Estimates, from a fitted model

# ML-estimated band gap [eV]; ML-estimated Debye temperature θ_D [K]; ML-estimated enthalpy of formation from the elements [eV/atom]
SnTe0.9Se0.1 = 0.22, 198, -0.31
EuHgSn$_{0.25}$Si$_{0.75}$S$_{4}$ = 2.29, 214, -1.17
Na$_{0.04}$K$_{0.96}$LaGa$_{4}$S$_{8}$ = 3.25, 261, -1.29
Ba$_{0.8}$Sr$_{0.2}$Nd$_{2}$O$_{4}$ = 4.65, 355, -3.50
Ga1.94Cu0.06S2.8 = 2.71, 311, -1.01
InH$_{5}$CI$_{1.29}$Br$_{1.71}$N$_{2}$ = 2.48, 152, -0.43
MnSn$_{0.8}$Ti$_{0.2}$O$_{3}$ = 2.86, 507, -2.14
BaDy$_{2}$ZnSO$_{4}$ = 3.75, 356, -3.08
Zn$_{0.85}$Eu$_{0.15}$Te = 1.78, 194, -0.76
ZnIn$_{6}$Ag$_{2}$P$_{2}$S$_{8}$ = 1.65, 231, -0.59
SrCdGeTe4 = 1.09, 162, -0.72
K$_{3}$Ga$_{3}$P$_{4}$ = 1.61, 297, -0.59
magnesium zirconate = 5.97, 624, -3.52
CsHgSbS$_{3}$ (Cmcm) = 2.29, 136, -0.63
TiZn$_{3}$O$_{5}$ = 3.27, 485, -2.31
Al$_{0.79}$Mn$_{0.21}$N = 3.39, 761, -1.38